Cd8Be3O11 in Cc by ML-r²SCAN -> r2SCAN high-frequency relative permittivity 4.83
Sr₂Al₂Ga in #12 by ML-r²SCAN -> free-carrier plasma frequency 2.59 eV
cubic SrS(100)/rhombohedral InSe(0001) stack by ML-r²SCAN+rVV10 with HSE06 band edges -> valence band discontinuity ΔE_v (positive if higher in SrS) 0.35 eV
KEr4Ge4 in Pnma by ML-r²SCAN -> incompressibility 59 GPa
(-1 1 2)-oriented GeSb₂Se₆ surface in #2 by ML-r²SCAN+rVV10 -> E_surf 0.22 J m⁻²
BaMgSi₂P₄ in #82 by ML-r²SCAN -> ion-clamped dielectric constant 8.7
(10-11)-oriented YTc₂Si surface in #164 by an ML model of the study of adsorption in HSE06+D4 (starting from r²SCAN+rVV10's structures) -> energy change on hydrogen adsorption using the HSE06 hybrid functional with Grimme's D4 dispersion -1.13 eV
BiSc₃Ge₆Se₁₂ in #12 by ML-r²SCAN+rVV10 -> shear modulus G 29.6 GPa
cubic HfO₂(110)/Zn₂Ge(111) [Fm-3m] stack by ML-r²SCAN+rVV10 with HSE06 band edges -> valence band discontinuity ΔE_v (positive if higher in HfO₂) -3.75 eV
YHfCu₂ in #1 by ML-r²SCAN -> predicted E_g 0.00 eV
Al3Sc(111) on BaWO4(101) (scheelite structure) by ML-r²SCAN+rVV10 (remark: this method failed a lab check) -> work of interfacial separation per unit area 0.57 J m⁻²
1L-α-In₂Se₃ (tetrahedral In down)/Ru(0001) interface by ML-r²SCAN+rVV10 -> work of separation without relaxation 2.20 J m⁻²
Cu₂BeSnTe₄ in #121, beryllium antisite on the tin site by ML-r²SCAN+rVV10 with HSE06 band edges (remark: further charges may be stable) -> transition level ε(0/-) measured from the VBM 0.02 eV
amorphous Al₂O₃ with a Tl₃Sc metal gate by ML-r²SCAN (remark: a learned potential made the glass) -> ideal work of separation with unrelaxed surfaces 1.10 J m⁻²
Sb₄As₄O₁₁S in #1 by ML-r²SCAN -> ion-clamped dielectric constant 4.25
1L-GaS/Bi(01-12) interface by ML-r²SCAN+rVV10 -> work of separation without relaxation 0.27 J m⁻²
Ca₃SnTe₄ in #221 by ML-r²SCAN and r²SCAN+rVV10 -> ion-clamped dielectric constant 13.2
YCo₂As₂ in #129, Co–Y antisite pair, charge: 0 by ML-r²SCAN -> site-exchange energy for two neighboring atoms 4.43 eV
C₁₂H₁₉NO₆ in #4 by ML-r²SCAN -> formation energy from the elements -0.38 eV atom⁻¹
rhombohedral Al₂O₃(01-12)/cubic ZnGa₂O₄(100) stack by ML-r²SCAN+rVV10 with HSE06 band edges -> valence band discontinuity ΔE_v (positive if higher in Al₂O₃) 0.39 eV
RbBa₂Nb₃O₁₀ in #123 by ML-r²SCAN -> ion-clamped dielectric constant 4.52
orthorhombic Bi₂TeO₆(010) on a tetragonal GeO₂(100) substrate by ML-r²SCAN+rVV10 (remark: this method failed a lab check) -> interface separation energy 1.40 J m⁻²
Ag₂Au₄Zn₉ in #164 by ML-r²SCAN -> predicted E_g 0.00 eV
PdS₂ in #194 by ML-r²SCAN -> incompressibility 43.3 GPa
Sn(100) on LiCl(001) (rock salt structure) by ML-r²SCAN+rVV10 (remark: this method failed a lab check) -> work of interfacial separation per unit area 0.25 J m⁻²
SrZn₂(AsO₄)₂ in #14, substitutional gold on the zinc site, at the allowed chemical potentials that minimize its formation energy by ML-r²SCAN with HSE06 band edges (remark: further charges may be stable) -> formation energy ΔE_f with the Fermi level at the center of the bandgap 2.08 eV
Mg₅Al₁₄InIrW in #115 by ML-r²SCAN -> formation energy from the elements -0.12 eV atom⁻¹
YRh₃Si₂ in #191 by ML-r²SCAN, quasi-harmonic to first order -> r2SCAN-calculated average linear thermal expansivity at T = 300 K 8.6 10⁻⁶/K
crystalline NbZrC2 on amorphous Al2O3 with 2 O/nm² between them by ML-r²SCAN (remark: a learned potential made the glass) -> ideal work of separation with unrelaxed surfaces 2.76 J m⁻²
AlGeP in #156, substitutional sulfur on the phosphorus site by ML-HSE06 (remark: further charges may be stable) -> transition level ε(+/0) measured from the VBM 1.25 eV
amorphous Te-Ba-P (7 at.% Ba and 6 at.% P, balance Te) by ML-r²SCAN+rVV10 (remark: a learned potential made the glass) -> material density 5.59 g/cc
(01-12)-oriented Sr₂HgO₃ surface in #164 by ML-r²SCAN -> ionization energy 4.36 eV